| Crystal | Theory | Remark | n-type SBH [eV] |
|---|---|---|---|
| film of Ta3B2(100) (P4/mbm) on HfO2(111) (Fm-3m) | ML-r2SCAN+rVV10 with HSE06 band edges | this method failed a lab check | 1.48 |
| film of W(110) (Im-3m) on GaN(100) (F-43m), coincidence cell 2 | ML-r2SCAN+rVV10 with HSE06 band edges | this method failed a lab check | 0.96 |